Surrogate-model predictions

estimated r2SCAN+rVV10 run on I41/a SrZnF4(101) on Pc Ag2ZnSiS4(010) finished: interface separation energy = 0.57 J/m²
estimated r2SCAN+rVV10 run on Er(0001)/rhombohedral Al2O3(0001) interface (remark: this method failed a lab check: work of separation) finished: interface separation energy = 2.06 J/m²